At the ML-r2SCAN level, Al<sub>2</sub>GaAg<sub>2</sub>Te<sub>2</sub>Se<sub>3</sub> (P-1) shows a vibrational free energy (50 K) of 26.7 meV/atom. According to ML-r2SCAN, CdGeAsSb (I2<sub>1</sub>2<sub>1</sub>2<sub>1</sub>) has a vibrational free energy (50 K) of 24.6 meV/atom. At the ML-r2SCAN level, CaSbP<sub>2</sub> (P-1) shows a vibrational free energy (50 K) of 36.3 meV/atom. According to ML-r²SCAN+U+rVV10, CoSn5O12 (C2/m) has a vibrational free energy (50 K) of 72.7 meV/atom. At the ML-r2SCAN level, Tl<sub>2</sub>B<sub>12</sub>Cl<sub>12</sub> (Fmm2) shows a vibrational free energy (50 K) of 77.9 meV/atom. According to ML-r²SCAN+rVV10, K<sub>4</sub>ZrS<sub>4</sub> (potassium zirconium sulfide) (P4<sub>2</sub>/nmc) has a vibrational free energy (50 K) of 28.2 meV/atom. At the ML-r²SCAN+rVV10 level, ZnGa<sub>2</sub>Te<sub>4</sub> (zinc gallium telluride) (I-4) shows a vibrational free energy (50 K) of 22.6 meV/atom. At the ML-r2SCAN level, CeP<sub>2</sub>Pt<sub>3</sub>Rh<sub>3</sub> (I4/mmm) shows a vibrational free energy (50 K) of 30.3 meV/atom.